Within ML-r²SCAN, a-Al2O3 covered by LaTi (remark: a learned potential made the glass; this method failed a lab check) is found to have an eWF of 3.36 eV. Within ML-r²SCAN, a-HfSiO4 covered by CaIn (remark: a learned potential made the glass; this method failed a lab check) is found to have an eWF of 3.68 eV. Within ML-r²SCAN, crystalline Ta3CrN4 on amorphous Al2O3 (remark: a learned potential made the glass; this method failed a lab check) is found to have an eWF of 5.03 eV. Within ML-r²SCAN, crystalline Ti3BeN4 on amorphous HfSiO4 (remark: a learned potential made the glass; this method failed a lab check) is found to have an eWF of 3.98 eV. Within ML-r²SCAN, a-Al2O3 covered by Al3Ir, with 7 O/nm² at the interface (remark: a learned potential made the glass; this method failed a lab check) is found to have an eWF of 3.62 eV. Within ML-r²SCAN, a-ZrO2 covered by largely disordered NbPt (remark: a learned potential made the glass; this method failed a lab check) is found to have an eWF of 4.04 eV. Within ML-r²SCAN, a-Al2O3 covered by MnSb (remark: a learned potential made the glass; this method failed a lab check) is found to have an eWF of 4.79 eV. largely disordered Tl3Ti on amorphous Al2O3 with 7 O/nm² between them was studied in ML-r²SCAN (remark: a learned potential made the glass; this method failed a lab check), where its eWF equals 4.60 eV. Within ML-r²SCAN, a-Al2O3 covered by largely disordered Sc (remark: a learned potential made the glass; this method failed a lab check) is found to have an eWF of 3.33 eV. Within ML-r²SCAN, a-ZrO2 covered by largely disordered HfPb, with 4.5 O/nm² at the interface (remark: a learned potential made the glass; this method failed a lab check) is found to have an eWF of 3.61 eV. Within ML-r²SCAN, AgTa on amorphous HfO2 (remark: a learned potential made the glass; this method failed a lab check) is found to have an eWF of 3.80 eV. Be3Pd on amorphous ZrO2 with 7 O/nm² between them was studied in ML-r²SCAN (remark: a learned potential made the glass; this method failed a lab check), where its eWF equals 3.75 eV.